Crystal	Theory	Remark	Electron barrier [eV]
GaN(000$\bar{1}$) covered by ScCo	ML-r2SCAN with HSE06 band edges	this method failed a lab check	0.3
LaPd3 on InAlP2(001)	ML-r2SCAN with HSE06 band edges	this method failed a lab check	1.1